Approximate values: calculated results with some random noise added.

[approximate PBE0] The (0/−1) charge transition level above the VBM for Lu on Hf's site next to Si on Hf's site in monoclinic HfO2 (P21/c) is 1.4 eV.
In the approximate r²SCAN (VASP, relaxed, k points: 4) description of B for Si in the film (site 8, with 7 Ti and 1 Si as neighbours) at a contact of amorphous Ti0.50Si0.50 on Si, sample 1, the impurity segregation energy from the bulk is about -0.5 eV.
The approximate r2SCAN number for the upper bound on the 3D migration barrier of diffusion of the Ag_Ti-v_Ti complex in hcp titanium is 1.25 eV.
The approximate HSE06 result for the E_seg (relative to bulk Si0.5Ge0.5) of interstitial Br at the Si0.5Ge0.5/Si(111) interface (1.95 x 10^14 cm^-2) (remark: another sort of site lies lower; the alloy is an ordered stand-in) is 0.0 eV.
The ΔEv (PtTe2 relative to MgBr2) obtained with approximate r²SCAN+rVV10 with HSE06 band edges for a bilayer with MgBr2 on top of PtTe2 (remark: this method failed a lab check: barrier for holes) is 3.58 eV.
The approximate HSE06 result for the pair binding energy (neutral defects, energy released on pairing) of S on O's site next to interstitial K in alpha-quartz SiO2 (P3221) (remark: the host may rearrange around S_O–K_i(0)) is 0.6 eV.
Turning to the H_i–N_O complex in IGZO (No. 10, ordered alloy phase), the approximate PBE0 pair binding energy (N_O^{-1} + H_i^{+1} → (N_O-H_i)^{0}, energy released on pairing) amounts to 1.31 eV.
Based on approximate r2SCAN, the highest transition state energy for dopant hopping for diffusion of the Zn_Cd-v_Cd complex in cadmium telluride (-2 charge state) is estimated at about 1.46 eV.
We report the approximate HSE06 energy barrier for three-dimensional migration for Mo hopping between interstitial positions in anatase titanium dioxide (+4 charge state) (remark: If the spin changes on the way, to 2 unpaired electrons, the barrier in r2SCAN could be as low as 1.45 eV; If the spin changes on the way, to 2 unpaired electrons, the barrier in HSE06 could be as low as 1.45 eV) as about 1.00 eV.
The approximate r²SCAN with HSE06 band edges result for the p-type Schottky barrier of crystalline W3TaC4/Al2O3, with 4.5 interfacial O atoms per nm² (remark: a learned potential made the glass; doubtful) is 3.83 eV.
Our approximate r2SCAN estimate of the energy of the lowest-lying structure found with net charge +4 and pair distance 4.35 Å, referenced to the closest pair for S on C's site next to S on C's site in 4H-SiC (P63mc) (remark: S_C–S_C(+4) may not be converged) is about -0.3 eV.
In the approximate r²SCAN+rVV10 with HSE06 band edges description of a Pm-3m FeCo (110)/Pn-3m SiC2N4 (110) Schottky contact (remark: this method failed a lab check: a barrier's change between two metals on one substrate), the p-type Schottky barrier is about 2.83 eV.
For the Em in the (0 1 0) plane (upper bound) for Li hopping between interstitial positions in polar orthorhombic hafnium oxide (+1 charge state), the approximate r2SCAN value is about 1.4 eV.
We report the approximate r2SCAN highest transition state energy for dopant hopping for diffusion of the Mg_Ta-v_Ta complex in rock-salt tantalum carbide (remark: The lowest form has the vacancy as far from the guest as the definition allows, so they may repel, and be kept together only by the definition) as about 2.69 eV.
Approximate HSE06 puts the pair binding energy (Fermi level at the conduction band minimum, energy released on pairing) for the Nb_Hf–F_O complex in baddeleyite-type hafnium oxide (remark: some electrons of F_O–Nb_Hf(-3) may be the host's own) at about 0.43 eV.
With exchange and correlation described by approximate r2SCAN, the energy barrier for three-dimensional migration for Ru migration by the interstitial mechanism in Y3Al5O12 (Ia-3d, garnet, charge +4, unpaired electrons: 2) (remark: In r2SCAN a form with the displaced host atom further from the guest, or the host further rearranged, lies up to 0.2 eV below the lowest compact form) is 1.25 eV.
For F as an interstitial at the interface of In0.5Al0.5P on In0.5Ga0.5P(001) (1.55×10¹⁴ per cm²), the E_seg (relative to bulk In0.5Ga0.5P) expected from approximate r2SCAN is about -0.6 eV.
